Estimates for ideal, clean interfaces

[ML-estimated r2SCAN+rVV10] Fm-3m HfC(100) on I-4 Cu2ZnSnS4(001) (remark: this method failed a lab check: work of separation): W_sep = 1.44 J/m2
[ML-estimated r2SCAN+rVV10] orthorhombic LaRh(001) deposited on trigonal Si₃N₄(10-10) (remark: this method failed a lab check: work of separation): W_sep = 2.82 J/m2
[ML-estimated r2SCAN+rVV10] tetragonal LuVO₄(110) deposited on tetragonal ZrSiO₄(110): W_sep = 1.65 J/m2
[ML-estimated r2SCAN+rVV10] orthorhombic V₃B₄(001) deposited on cubic ZnS(110) (remark: this method failed a lab check: work of separation): W_sep = 1.85 J/m2
[ML-estimated r2SCAN+rVV10] R-3 Mo3Te4(01-12) on Fd-3m Y2Ti2O7(110) (remark: this method failed a lab check: work of separation): W_sep = 0.63 J/m2
[ML-estimated r2SCAN+rVV10] cubic Ta(110) deposited on monoclinic As₂Te₃(201) (remark: this method failed a lab check: work of separation): W_sep = 2.95 J/m2
[ML-estimated r2SCAN+rVV10] hexagonal Nd(0001) deposited on cubic NdZn(111): W_sep = 2.08 J/m2
[ML-estimated r2SCAN+rVV10] orthorhombic AuSn₄(010) deposited on tetragonal MgSb₂O₆(001) (remark: this method failed a lab check: work of separation): W_sep = 1.95 J/m2
[ML-estimated r2SCAN+rVV10] tetragonal MnGa(001) deposited on cubic Au(100): W_sep = 3.58 J/m2
[ML-estimated r2SCAN+rVV10] P6/mmm YCo5(11-21) on Imma SiB3(100) (remark: this method failed a lab check: work of separation): W_sep = 4.25 J/m2
[ML-estimated r2SCAN+rVV10] hexagonal Ti₃SiC₂(0001) deposited on tetragonal V₅Si₃(101): W_sep = 4.26 J/m2
[ML-estimated r2SCAN+rVV10] Pm-3m NbO(100) on Pm-3m Ca3PN(100) (remark: this method failed a lab check: work of separation): W_sep = 1.91 J/m2
[ML-estimated r2SCAN+rVV10] cubic Au(100) deposited on cubic NaI(110) (remark: this method failed a lab check: work of separation): W_sep = 0.63 J/m2
[ML-estimated r2SCAN+rVV10] cubic V(110) deposited on trigonal AgScSe₂(10-12) (remark: this method failed a lab check: work of separation): W_sep = 2.48 J/m2
[ML-estimated r2SCAN+rVV10] cubic TbHg(100) deposited on W(111) [Im-3m]: W_sep = 3.68 J/m2
[ML-estimated r2SCAN+rVV10] orthorhombic HfGe₂(021) deposited on tetragonal ZrS(001): W_sep = 0.75 J/m2
[ML-estimated r2SCAN+rVV10] tetragonal Pd₄S(100) deposited on cubic Cr(110): W_sep = 3.96 J/m2
[ML-estimated r2SCAN+rVV10] hexagonal Pd₂Ge(10-10) deposited on hexagonal Pd₂Si(10-10): W_sep = 4.05 J/m2
[ML-estimated r2SCAN+rVV10] cubic GeTe(100) deposited on monoclinic As₂Se₃(010): W_sep = 0.33 J/m2
[ML-estimated r2SCAN+rVV10] tetragonal Cr₅B₃(112) deposited on rhombohedral B₆P(01-12) (remark: this method failed a lab check: work of separation): W_sep = 3.92 J/m2
[ML-estimated r2SCAN+rVV10] orthorhombic LaRh(010) deposited on orthorhombic Sr₃As₄(110) (remark: this method failed a lab check: work of separation): W_sep = 1.23 J/m2
[ML-estimated r2SCAN+rVV10] P6/mmm FeSn(10-10) on I4/mmm VNi3(001): W_sep = 3.4 J/m2
[ML-estimated r2SCAN+rVV10] cubic Ag(110) deposited on tetragonal InGaAs₂(112) [zincblende (110)] (remark: this method failed a lab check: work of separation): W_sep = 1.2 J/m2
[ML-estimated r2SCAN+rVV10] Hf(0001) on SiC(110) (zinc blende structure) (remark: this method failed its lab check): W_sep = 4.1 J/m2